1. chalcopyrite In₀.₅Ga₀.₅As, Fe replacing Ga (FeGa): ML-r²SCAN+rVV10 with HSE06 band edges (remark: further charges may be stable) transition level above valence band (0/-1) 0.57 eV
2. cubic ZrNbFe₂ in #225: ML-r2SCAN plasma frequency 4.45 eV
3. orthorhombic Ni₃Cu₃Zn₂ in #47: ML-r2SCAN plasma frequency 5.18 eV
4. monoclinic Na₃AgFe₄O₈ in #3: ML-r²SCAN+U estimated band gap 2.12 eV
5. cubic RuS₂ in #205, (201) surface plane: ML-r²SCAN+rVV10 surface energy 1.86 J/m²
6. monoclinic Na₃FeO₃ in #14, at 300 K: ML-r²SCAN+U isotopically pure lattice thermal conductivity 2.80 W/(m K)
7. amorphous Hf₂₀.₉Zr₁₀.₉Ta₁.₃O₆₆.₉: ML-r2SCAN (remark: a learned potential made the glass) static dielectric constant 20.9
8. Pnma Ni2Ge(100) on I-43d Y4C3(100): ML-r²SCAN+rVV10 with HSE06 band edges (remark: this method failed a lab check) electron barrier 0.72 eV
9. amorphous SrSeS (atomic ratio Sr:Se:S = 12:72:16): ML-r²SCAN+rVV10 (remark: a learned potential made the glass) Young's modulus 15.0 GPa
10. AlSb in P63mc, Se on Sb's site, in the growth that favours it most: ML-r²SCAN+rVV10 with HSE06 band edges (remark: further charges may be stable) formation energy with Fermi level in mid gap 0.98 eV
11. AgGdOTe in P4/nmm: ML-r²SCAN+rVV10 estimated band gap 1.63 eV
12. monoclinic BCa₄F₁₀ in #12: ML-r2SCAN hole mass 15.3 m_e
13. a-ZrO₂–crystalline BeWC₂ interface: ML-r2SCAN (remark: a learned potential made the glass) unrelaxed work of separation 2.04 J/m²
14. rhombohedral Ti₆Zn₃InGa₄Pt₄ in #160: ML-r2SCAN estimated band gap 0.00 eV
15. Ag₂BaSnS₄(001)/PrInS₃(101) [Pnma] interface: ML-r²SCAN+rVV10 with HSE06 band edges (remark: 4f levels left out) valence offset (film less substrate) 1.15 eV
16. amorphous Ta54Si41Y5 oxynitride with 32% N: an ML model of a learned potential density 5.66 g/cm³